# Properties predicted by machine learning for materials that may not exist

At the ML-r2SCAN+rVV10 with HSE06 band edges level, Rh(001) on diamond-structured C(110) shows an electron barrier of 4.10 eV.
At the ML-r2SCAN+rVV10 with HSE06 band edges level, Fe(110) on baddeleyite-structured HfO₂(111) shows an electron barrier of 1.68 eV.
At the ML-r2SCAN+rVV10 with HSE06 band edges level, Sn(100) on InTaO₄(1̄11) shows an electron barrier of 1.86 eV.
At the ML-r2SCAN+rVV10 with HSE06 band edges level, Pt₃Sn(111) on tetragonal zirconia-structured ZrO₂(001) shows an electron barrier of 1.57 eV.
According to ML-r2SCAN+rVV10 with HSE06 band edges, Nb(110) on CdF₂(111) has an electron barrier of 0.17 eV.
According to ML-r2SCAN+rVV10 with HSE06 band edges, Tl(0001) on CaTiO₃(100) has an electron barrier of 0.19 eV.
According to ML-r2SCAN+rVV10 with HSE06 band edges, Zn(0001) on La₂SiO₅(100) has an electron barrier of 2.53 eV.
According to ML-r2SCAN+rVV10 with HSE06 band edges, Tl(0001) on LaPO₄(010) has an electron barrier of 3.06 eV.
According to ML-r2SCAN+rVV10 with HSE06 band edges, Zr(0001) on polar orthorhombic hafnia-structured ZrO₂(110) has an electron barrier of 1.11 eV.
According to ML-r2SCAN+rVV10 with HSE06 band edges, Ni(111) on Li₃PO₄(110) has an electron barrier of 4.69 eV.
At the ML-r2SCAN+rVV10 with HSE06 band edges level, CuPd(110) on Ta₃N₅(110) shows an electron barrier of 0.62 eV.
According to ML-r2SCAN+rVV10 with HSE06 band edges, NiAl(110) on brookite-structured TiO₂(110) has an electron barrier of 0.31 eV.
At the ML-r2SCAN+rVV10 with HSE06 band edges level, CuZn(110) on ThO₂(110) shows an electron barrier of 3.17 eV.
At the ML-r2SCAN+rVV10 with HSE06 band edges level, Zn(0001) on Sr-ended SrZrO3(101) (orthorhombic perovskite structure) shows an electron barrier of 1.76 eV.
According to ML-r2SCAN+rVV10 with HSE06 band edges, CuAu(101) on YAlO3(100) (orthorhombic perovskite structure) has an electron barrier of 3.61 eV.
At the ML-r2SCAN+rVV10 with HSE06 band edges level, AgMg(110) on Ga2O3(100) (β-gallia structure) shows an electron barrier of 0.12 eV.
At the ML-r2SCAN+rVV10 with HSE06 band edges level, Tl(0001) on MgTiO₃(101̄4) shows an electron barrier of 0.85 eV.
At the ML-r2SCAN+rVV10 with HSE06 band edges level, Fe(110) on Ga2O3(01−12) (corundum structure) shows an electron barrier of 1.13 eV.
At the ML-r2SCAN+rVV10 with HSE06 band edges level, Os(0001) on NaCl(110) shows an electron barrier of 2.84 eV.
According to ML-r2SCAN+rVV10 with HSE06 band edges, Al₃Sc(111) on CaSnO₃(001) has an electron barrier of 0.19 eV.
According to ML-r2SCAN+rVV10 with HSE06 band edges, Os(0001) on MgTiO₃(0001) has an electron barrier of 2.14 eV.
According to ML-r2SCAN+rVV10 with HSE06 band edges, Tl(0001) on baddeleyite-structured HfO₂(111) has an electron barrier of 1.31 eV.
According to ML-r2SCAN+rVV10 with HSE06 band edges, Pd(001) on LiGaO₂(100) has an electron barrier of 2.24 eV.
At the ML-r2SCAN+rVV10 with HSE06 band edges level, Ti(0001) on Ca-terminated CaTiO₃(010) shows an electron barrier of 0.20 eV.